| Formula | Space group | Method | Result |
|---|---|---|---|
| Na<sub>8</sub>O<sub>24</sub>W<sub>6</sub>Zr | C2/m, monoclinic | ML-r2SCAN meta-GGA | minimum lattice thermal conductivity 0.83 W/(m K) |
| Cu<sub>2</sub>PbS<sub>4</sub>Sn | P3<sub>1</sub>21, trigonal | ML-r2SCAN meta-GGA | hydrostatic bulk modulus 58 GPa |
| Cl<sub>6</sub>MgRbSb | P2/c, monoclinic | ML-r²SCAN+rVV10 | electron mass (along c) 2.4 m_e |
| Se<sub>6</sub>TiZr<sub>2</sub> | C2/m, monoclinic | ML-r²SCAN+rVV10 | estimated gap slope with log volume 2.6 eV |